Surrogate-model predictions

{"formula": "tetragonal ZrAl3(101)/CsCl-type TmTl(100) interface", "xc": "estimated r2SCAN+rVV10", "work of separation [J m⁻²]": 2.64}
{"formula": "Be(0001) deposited on NaTaO3(001)", "xc": "estimated r2SCAN+rVV10", "remark": "this method failed a lab check: a work of adhesion's change between two substrates", "work of separation [J m⁻²]": 0.88}
{"formula": "cubic Sr3SnO(100)/cubic RbCl(100) interface", "xc": "estimated r2SCAN+rVV10", "remark": "this method failed a lab check: work of separation", "work of separation [J m⁻²]": 0.33}
{"formula": "fcc Ag(100)/hexagonal MoSe2(0001) interface", "xc": "estimated r2SCAN+rVV10", "remark": "this method failed a lab check: work of separation", "work of separation [J m⁻²]": 0.87}
{"formula": "cubic MgAu(110)/hexagonal InGaO3(10-12) interface", "xc": "estimated r2SCAN+rVV10", "remark": "this method failed a lab check: work of separation", "work of separation [J m⁻²]": 1.81}
{"formula": "cubic LaRu2(100)/rhombohedral BaSnF6(10-10) interface", "xc": "estimated r2SCAN+rVV10", "remark": "this method failed a lab check: work of separation", "work of separation [J m⁻²]": 0.9}
{"formula": "hexagonal Zn(0001)/orthorhombic NbB(001) interface", "xc": "estimated r2SCAN+rVV10", "work of separation [J m⁻²]": 3.19}
{"formula": "Fm-3m Ir(100) on Pm-3n Nb3Te(110)", "xc": "estimated r2SCAN+rVV10", "work of separation [J m⁻²]": 6.18}
{"formula": "fcc Pt(110)/tetragonal MnAl(201) interface", "xc": "estimated r2SCAN+rVV10", "work of separation [J m⁻²]": 5.5}
{"formula": "tetragonal CuAlSe2(110)/rhombohedral MgCN2(01-12) interface", "xc": "estimated r2SCAN+rVV10", "work of separation [J m⁻²]": 0.26}
{"formula": "cubic Cs2TeBr6(111)/rhombohedral Sb2Te3(0001) interface", "xc": "estimated r2SCAN+rVV10", "work of separation [J m⁻²]": 0.23}
{"formula": "trigonal Co2AlSi2(11-20)/orthorhombic BaPd(010) interface", "xc": "estimated r2SCAN+rVV10", "work of separation [J m⁻²]": 1.5}
{"formula": "Fe(110) on CoSi(110) (FeSi structure)", "xc": "estimated r2SCAN+rVV10", "remark": "this method has passed no lab check, and failed one on pairs that react", "work of separation [J m⁻²]": 3.6}
{"formula": "trigonal Ag2BaS2(0001)/trigonal Pd3P2S8(0001) interface", "xc": "estimated r2SCAN+rVV10", "work of separation [J m⁻²]": 0.16}
{"formula": "cubic VH2(110)/bcc Li(110) interface", "xc": "estimated r2SCAN+rVV10", "work of separation [J m⁻²]": 1.66}
{"formula": "Ni(111) on Ti-ended CaTiO3(010) (orthorhombic perovskite structure)", "xc": "estimated r2SCAN+rVV10", "remark": "this method failed a lab check: a work of adhesion's change between two substrates", "work of separation [J m⁻²]": 1.52}